Estimated by a model fitted to DFT

{"formula": "rutile GeO2", "sg": "P42/mnm", "case": "Ag on the Ge site paired with Ga on the Ge site", "xc": "ML-predicted HSE06", "remark": "shallow levels aren't counted", "E(-3/-4) − E_VBM [eV]": 2.53}
{"formula": "c-Si", "case": "substitutional Be on the Si site with Ga at a site normally held by Si as its nearest neighbour", "xc": "surrogate HSE06", "remark": "shallow levels aren't counted", "thermodynamic charge transition level (-1/-2) from the valence band [eV]": 0.48}
{"formula": "α-Al2O3", "case": "substitutional lanthanum on the aluminum sublattice next to lithium replacing an aluminum atom", "xc": "ML-estimated HSE06", "remark": "shallow levels aren't counted", "+1/0 level relative to the VBM [eV]": 0.96}
{"formula": "alpha-GaN", "case": "nearest-neighbor pair of a V_N vacancy and substitutional Sb on the Ga sublattice", "xc": "surrogate HSE06", "remark": "shallow levels aren't counted", "+2/+1 level, VBM-referenced [eV]": 1.87}